Machine-learning estimates, not calculations

{"formula": "P63/mcm Zr5Ge3(10-10) grown on P6/mmm ZrB2(10-11)", "xc": "estimated r2SCAN+rVV10", "work of interfacial separation [J/m2]": 3.92}
{"formula": "I4/mmm NbPd3(001) on Fm-3m LaH2(110)", "xc": "estimated r2SCAN+rVV10", "work of interfacial separation [J/m2]": 2.23}